Estimated by a model fitted to DFT

[ML-estimated r2SCAN+rVV10] Ta(111) [Im-3m]/V3S(110) [I-42m] interface: work of separation per unit area = 4.1 J m-2